ML-DD-RSH-CAM predicts that a S vacancy in Be₂BaS₃ in P3̄m1 (remark: further charges may be stable) has a (+/0) charge transition level above the VBM of 2.90 eV. ML-hybrid DFT (HSE06) predicts that Nb on Hf's site in Hf2TiS6 in C2/m (remark: further charges may be stable) has a (+/0) charge transition level above the VBM of 0.85 eV. ML-hybrid DFT (HSE06) predicts that a substitutional F impurity at the O site in C₁₆H₁₆O₅Se in P1̄ (remark: further charges may be stable) has a (+/0) charge transition level above the VBM of 1.35 eV. ML-r²SCAN with HSE06 band edges predicts that a substitutional Se impurity at the As site in Ba₃(AsO₄)₂ (tribarium diarsenate) in R3̄m (remark: further charges may be stable) has a (+/0) charge transition level above the VBM of 4.17 eV.